Surrogate-model predictions for real and hypothetical materials (not first-principles results):

| crystal | symmetry | theory | remark | estimated VBM–CBM gap [eV] |
|---|---|---|---|---|
| monoclinic cobalt iron hydride CoFe4H15 | P21/m | ML-r2SCAN+U | - | 0.78 |
| Sr3TaF11 | Fmmm | ML-r2SCAN+rVV10 | - | 5.64 |
| tetragonal La3Sc3Si4Ge2Pt6 | P4 | ML-DFT-r2SCAN | - | 0.00 |
| Rb3InV2O8 | P-3m1 | ML-r2SCAN+U | - | 3.97 |
| triclinic Gd2Cu(SO4)2(TeO3)2 | P-1 | ML-r2SCAN+U | - | 2.52 |
| monoclinic tin vanadium oxide SnV2O7 | C2 | ML-r2SCAN+rVV10 | - | 2.97 |
| orthorhombic gold aluminum silicide AuAl5Si4 | Pmm2 | ML-DFT-r2SCAN | - | 0.00 |
| orthorhombic V8Co2Ge3Ru19 | Pmma | ML-DFT-r2SCAN | - | 0.00 |
| tetragonal calcium actinium nickel antimonide CaAcNi2Sb3 | I4/mmm | ML-r2SCAN+rVV10 | - | 0.00 |
| SnTe8Pb3O20 | Fmm2 | ML-DFT-r2SCAN | - | 2.90 |
| triclinic PmLuSiO5 | P-1 | ML-r2SCAN+rVV10 | 4f levels left out | 5.21 |
| rhombohedral bismuth zirconium selenide BiZr4Se8 | R-3m | ML-r2SCAN+rVV10 | - | 0.00 |